| formula | space group | case | theory | remark | result |
|---|---|---|---|---|---|
| BaZr0.5Sn0.5O3/NaNbO3 heterojunction, (001) orientation, at the in-plane lattice constant of SrTiO3 | - | - | an ML model of a dielectric-dependent hybrid + spin-orbit coupling | this method failed a lab check | valence band offset of BaZr0.5Sn0.5O3 with respect to NaNbO3 -0.30 eV |
| monoclinic RaMn2O(PO4)2 | C2 | - | ML-r2SCAN+U+rVV10 | - | E_form -2.55 eV/atom |
| crystalline NbVN2/Al2O3 gate stack, with 4.5 O/nm² at the interface | - | - | ML-r²SCAN | a learned potential made the glass | unrelaxed work of separation 3.25 J/m^2 |
| Ba2ScMoO6 | P42/mnm | - | ML-r2SCAN+U | - | effective mass (holes) 3.4 m0 |
| amorphous Si0.62Sr0.38O1.023N0.398 | - | - | ML-r²SCAN | a learned potential made the glass | per-atom formation energy -2.54 eV/atom |
| tetragonal Np4Sc9P3Se13 | P4/mmm | - | ML-r²SCAN | - | estimated bandgap energy 0.00 eV |
| tetragonal CuFe2RbSe4 | I-42m | at 300 K | ML-r²SCAN | - | isotopically pure lattice thermal conductivity 1.83 W/m·K |
| monoclinic RbPrGeSe4 | P2_1 | - | ML-HSE | - | high-frequency relative permittivity 5.08 |
| orthorhombic Sc2Si3N | Cmcm | (021) surface plane | an ML model of the study of adsorption in HSE06 (starting from r2SCAN's structures) | - | HSE06 adsorption energy of CH3 0.03 eV |
| monoclinic NdIO5 | C2/c | (11-2) surface plane | ML-r2SCAN+rVV10 | 4f levels left out | valence band maximum below the vacuum level 6.94 eV |
| amorphous Si0.52Al0.31Ca0.17O1.117N0.372 | - | - | ML-r2SCAN with HSE06's shift | a learned potential made the glass; this method failed a lab check | estimated Eg (Tauc) 5.51 eV |
| ZrZn on Ge(111) | - | - | ML-r2SCAN with HSE06 band edges | this method failed a lab check | Ec − EF at the interface 0.48 eV |